Estimated by a model fitted to DFT

Within ML-r2SCAN+rVV10, a Mo(100)/MgF2(110) junction (remark: this method failed a lab check: work of separation) is found to have a separation work of 0.9 J m⁻².